Estimated by a model fitted to DFT

Calculations on the complex formed by a substitutional C impurity at the Ga site and a N antisite on the Ga site in GaN with ML-predicted HSE (remark: shallow levels aren't counted) yield a transition level below conduction band (+1/0) of 0.8 eV.

With ML-estimated HSE, we obtain for the complex formed by a substitutional Sn impurity at the Ga site and a substitutional Ti impurity at the Ga site in GaAs a binding energy (positive if they attract) (Sn_Ga(+1) + Ti_Ga(0) → Sn_Ga–Ti_Ga(+1)) of 0.01 eV.

With ML-predicted HSE, we obtain for the complex formed by an Al antisite on the O site and an interstitial Fe atom in α-Al$_2$O$_3$ (R-3c) a binding energy (positive if they attract) (Al_O(+3) + Fe_i(+2) → Al_O–Fe_i(+5)) of -0.74 eV.

With surrogate HSE, we obtain for the complex formed by an interstitial Cu atom and an interstitial N atom in 2H-WSe$_2$ (P6$_3$/mmc) (remark: shallow levels aren't counted) a transition level above valence band (+1/0) of 0.4 eV.